Machine-learning estimates, not calculations

ML-predicted DFT-HSE06 gives the Y_Zn–P_Zn center in ZnO an association energy ((P_Zn-Y_Zn)•••• from P_Zn••• + Y_Zn•, energy cost of separating the pair) of -1.2 eV. estimated DFT-HSE06 predicts that the Zr_Y–Ag_Y center in cubic Y₂O₃ has an association energy ((Ag_Y-Zr_Y)× from Ag_Y′ + Zr_Y•, energy cost of separating the pair) of 0.49 eV. ML-estimated DFT-HSE06 gives Fe on W's site next to a vacancy of W in 2H-WS2 (space group P63/mmc) an association energy ((Fe_W-Va_W)′ from Fe_W× + Va_W′, energy cost of separating the pair) of 0.39 eV. ML-estimated DFT-HSE06 gives Cu on Si's site next to interstitial vanadium (V, which isn't a vacancy) in alpha-quartz SiO2 (space group P3221) an association energy ((Cu_Si-vanadiumᵢ)′′′ from Cu_Si′′′ + vanadiumᵢ×, energy cost of separating the pair) of 1.74 eV. ML-predicted DFT-HSE06 predicts that the Oᵢ–Be_In center in bixbyite In₂O₃ has an association energy (Fermi level in the middle of the gap, energy cost of separating the pair) of 1.34 eV. ML-predicted DFT-HSE06 predicts that S on C's site next to S on C's site in 4H-SiC (space group P63mc) has an association energy (Fermi level at the conduction band minimum, energy cost of separating the pair) of 0.27 eV. ML-predicted DFT-HSE06 gives the Hᵢ–Na_Ga center in GaN an association energy (Fermi level at the valence band maximum, energy cost of separating the pair) of 1.29 eV. surrogate DFT-HSE06 predicts that interstitial Fe next to interstitial Li in HfZrO4 (space group Pc) (an ordered alloy) has an association energy ((Feᵢ-Liᵢ)• from Feᵢ× + Liᵢ•, energy cost of separating the pair) of 0.19 eV. ML-DFT-HSE06 predicts that the Ti_La–Ta_La center in rhombohedral LaAlO₃ (space group R-3c) has an association energy ((Ta_La-Ti_La)• from Ta_La• + Ti_La×, energy cost of separating the pair) of 0.39 eV. ML-estimated DFT-HSE06 gives the Si_Ge–Be_Ge center in Ge an association energy (Fermi level in the middle of the gap, energy cost of separating the pair) of -0.11 eV. surrogate DFT-HSE06 predicts that Li on Zn's site next to a vacancy of Zn in ZnTe (space group F-43m) has an association energy ((Li_Zn-Va_Zn)× from Li_Zn′ + Va_Zn× + h⁺, energy cost of separating the pair) of 0.35 eV. ML-estimated DFT-HSE06 gives a pair made of vanadium in an interstitial position and the O self-interstitial in monoclinic ZrO₂ (space group P2₁/c) an association energy ((Oᵢ-vanadiumᵢ)′′ from Oᵢ′′ + vanadiumᵢ×, energy cost of separating the pair) of 0.31 eV.